TiCuNa₂O₄ (space group C2/m, no. 12), neutral vacancy on the Ti sublattice, Ti-rich conditions
functional: ML-r2SCAN+U
formation energy E_f: 12.8 eV

C9H14Cl6N2O4 (space group P21), (10-1) surface, from the bulk band edges
functional: ML-HSE06
valence band maximum below the vacuum level: 7.1 eV

Ti₅OF₄(001) slab (space group Immm, no. 71)
functional: ML-r2SCAN
surface energy per unit area: 0.3 J/m²

MnCu₂GeS₄ (space group Pmn2₁, no. 31)
functional: ML-r2SCAN
E_form: -0.6 eV per atom

1L WS₂ on a Ni (100) electrode
functional: ML-r2SCAN+rVV10 with HSE06 band edges
remark: this method failed a lab check
n-SBH: 0.9 eV

LaAuI (space group P-3m1)
functional: ML-HSE06
predicted band-gap energy: 0.0 eV

Ti₃CAsN (space group P3̄m1, no. 164), neutral vacancy on the N sublattice, N-rich conditions
functional: ML-r2SCAN
formation energy E_f: 3.5 eV

CdMg₁₀SrSb₄As₄ (space group P2₁, no. 4)
functional: ML-r2SCAN
predicted band-gap energy: 1.3 eV

R-3m CaCN2(01-12) on Fm-3m CdF2(110)
functional: ML-r2SCAN+rVV10
remark: this method failed a lab check
work of separation: 1.2 J/m²

Al (001) in contact with orthorhombic perovskite-type LaScO₃ (010)
functional: ML-r2SCAN+rVV10 with HSE06 band edges
n-SBH: 2.2 eV

a-Se₀.₅Ag₀.₄₄Zr₀.₀₆
functional: ML-r2SCAN with HSE06's shift
remark: a learned potential made the glass; this method failed a lab check
predicted Tauc gap energy ET: 1.1 eV

Hg₁₂Co₂NbNa₉Rb₃ (space group Pmma, no. 51)
functional: ML-r2SCAN
direction-averaged coefficient of linear thermal expansion (CLTE) at 300 K: 31 ppm/K